Crystal, Space group, Case, Theory, Remark, Result
melt-quenched amorphous Si0.47Al0.42Ta0.11O1.411N0.289, -, -, ML-HSE06, a learned potential made the glass, estimated Eg including tail states 4.23 eV
melt-quenched amorphous 59MgO·41SnO2, -, -, ML-r2SCAN, a learned potential made the glass, total dielectric constant (electronic + ionic) 12.8
Rb2Cu3F8, C2/m, -, ML-r2SCAN, without LO-TO splitting, highest phonon wavenumber at q = 0 (without LO–TO splitting) 490 cm^-1
"ZnMgTe (Zn fraction 0.5625)/In0.25Al0.25Ga0.5As0.25Sb0.75 heterostructure, pseudomorphic on AlSb(110)", -, -, ML-HSE06 + SOC, this method failed a lab check, hole barrier from Zn0.5625Mg0.4375Te into In0.25Al0.25Ga0.5As0.25Sb0.75 -0.92 eV
Ag2TiI6O18, R-3, "Ti vacancy, in the growth that favours it most", ML-r2SCAN with HSE06 band edges, further charges may be stable, E_form (EF at midgap) 2.46 eV
mercury(II) hexafluorosilicate, Fm-3m, Hg_F, ML-HSE06, further charges may be stable, (0/1+) donor level above the valence band 3.92 eV
melt-quenched amorphous 74.1Bi2O3·11.1Y2O3·14.8SiO2, -, -, ML-r2SCAN, a learned potential made the glass, total dielectric constant (electronic + ionic) 23.3
I4/mmm Ba2ZrO4(001) on Fm-3m Cs2ZrCl6(111), -, -, ML-r2SCAN+rVV10 with HSE06 band edges, -, hole barrier from Ba2ZrO4 into Cs2ZrCl6 2.95 eV
"crystalline TaC/a-Al2O3, interfacial oxygen 2 nm⁻²", -, -, ML-r2SCAN, a learned potential made the glass, ideal work of separation with unrelaxed surfaces 3.17 J/m²
SrCo2, P6/mmm, -, ML-r2SCAN, -, free-carrier plasma frequency 3.20 eV
VMg2S2 homobilayer, -, -, ML-r2SCAN+rVV10, this method failed a lab check, W_sep 0.374 J/m²
Tl3ScSb2Te6, P21/c, -, ML-r2SCAN+rVV10, -, valence-band hole effective mass 0.296 m_0
Sr2LaInO5, Cmc21, -, ML-r2SCAN, -, high-frequency dielectric constant 3.99
amorphous Sn67Ga26Mg7 oxide, -, -, ML-r2SCAN+rVV10, a learned potential made the glass, formation energy per atom (E_form) -1.86 eV/atom
Er2CrS4, Pca21, "S migration by the interstitial mechanism, path: the easiest", ML-HSE06 on a learned potential's paths, -, migration energy ΔEm 0.62 eV
Y8ScGa7O24, P-1, -, ML-r2SCAN0, -, formation enthalpy -3.17 eV/atom
zinc metagermanate, R-3, Fe_Zn, ML-HSE06, further charges may be stable, (0/1+) donor level above the valence band 2.81 eV
KAgHgGeS4, I-4, -, ML-r2SCAN, -, conduction-band effective mass 0.239 m_0
monolayer MoS2 on ZrSiS, -, -, ML-r2SCAN+rVV10, -, work of separation without relaxation 0.30 J/m²
La2AsN, P4/nmm, "As_La + La_As antisite pair, charge: 0", ML-r2SCAN, -, total energy change on exchanging the positions of two nearby atoms 7.38 eV
melt-quenched amorphous 44.9ZrO2·12.4Nb2O5·23.6MgO·19.1HfO2, -, -, ML-r2SCAN+rVV10, a learned potential made the glass, elastic modulus (E) 124 GPa
TiFeRuSi, F-43m, "Co_Si, defect formation energy minimized over growth conditions", ML-r2SCAN with HSE06 band edges, further charges may be stable, E_form (EF at midgap) 1.46 eV
Pb2GaNbO6, R3, -, ML-r2SCAN, without LO-TO splitting, highest phonon wavenumber at q = 0 (without LO–TO splitting) 796 cm^-1
Co2NiGa3, P4/mmm, (001) surface, ML-RPBE, -, hydrogen adsorption energy calculated with the RPBE functional -0.29 eV